intermetallic InMoIr2Pd2 (Pnma, orthorhombic) was studied in ML-r²SCAN, quasi-harmonic to first order, where its mean linear thermal expansion coefficient at 300 K from r2SCAN equals 9.4 ×10⁻⁶ K⁻¹.

W3Ni4Pt2 (C2/m) was studied in ML-r²SCAN, quasi-harmonic to first order, where its mean linear thermal expansion coefficient at 300 K from r2SCAN equals 7.8 ×10⁻⁶ K⁻¹.

Within ML-r2SCAN, the vanadium boride V3B2 (P4/mbm, tetragonal) is found to have a direction-averaged coefficient of linear thermal expansion (CLTE) at 300 K of 5.5 ×10⁻⁶ K⁻¹.

Within ML-r2SCAN, Mg3Be20As6 (Fm-3m) is found to have a direction-averaged coefficient of linear thermal expansion (CLTE) at 300 K of 17.3 ×10⁻⁶ K⁻¹.

Within ML-r²SCAN, quasi-harmonic to first order, the nickel palladium boride Ni2PdB (Cmcm, orthorhombic) is found to have a mean linear thermal expansion coefficient at 300 K from r2SCAN of 10.9 ×10⁻⁶ K⁻¹.

the magnesium titanium hydride Mg2TiH6 (P-3m1, trigonal) was studied in ML-r²SCAN, quasi-harmonic to first order, where its mean linear thermal expansion coefficient at 300 K from r2SCAN equals 18.4 ×10⁻⁶ K⁻¹.

Er2SiO4Se (Pbcm, orthorhombic) was studied in ML-r²SCAN, quasi-harmonic to first order, where its mean linear thermal expansion coefficient at 300 K from r2SCAN equals 9.1 ×10⁻⁶ K⁻¹.

LaPt2 (P6/mmm) was studied in ML-r2SCAN, where its direction-averaged coefficient of linear thermal expansion (CLTE) at 300 K equals 9.4 ×10⁻⁶ K⁻¹.

CsNa3Bi4O16 (I4/mmm) was studied in ML-r²SCAN, quasi-harmonic to first order, where its mean linear thermal expansion coefficient at 300 K from r2SCAN equals 21.5 ×10⁻⁶ K⁻¹.

Within ML-r2SCAN, CaZrO3 (calcium zirconium trioxide) (Pnma, orthorhombic) is found to have a direction-averaged coefficient of linear thermal expansion (CLTE) at 300 K of 8.4 ×10⁻⁶ K⁻¹.

Within ML-r2SCAN, ordered TiGe0.25Si0.75 (P21/m, monoclinic) is found to have a direction-averaged coefficient of linear thermal expansion (CLTE) at 300 K of 8.6 ×10⁻⁶ K⁻¹.

CsK2Fe2CoF10 (Fm-3m, cubic) was studied in ML-r²SCAN, quasi-harmonic to first order, where its mean linear thermal expansion coefficient at 300 K from r2SCAN equals 23.8 ×10⁻⁶ K⁻¹.

ordered RhHg0.5Cd0.5 (Fdd2, orthorhombic) was studied in ML-r²SCAN, quasi-harmonic to first order, where its mean linear thermal expansion coefficient at 300 K from r2SCAN equals 13.6 ×10⁻⁶ K⁻¹.

Within ML-r2SCAN, Ca3Ti2Ge2SbOF8 (Pmn21) is found to have a direction-averaged coefficient of linear thermal expansion (CLTE) at 300 K of 14.1 ×10⁻⁶ K⁻¹.

Within ML-r²SCAN, quasi-harmonic to first order, intermetallic Pt7Cu5 (I-42m, tetragonal) is found to have a mean linear thermal expansion coefficient at 300 K from r2SCAN of 10.5 ×10⁻⁶ K⁻¹.

intermetallic TaRhZn (P21/m, monoclinic) was studied in ML-r2SCAN, where its direction-averaged coefficient of linear thermal expansion (CLTE) at 300 K equals 9.2 ×10⁻⁶ K⁻¹.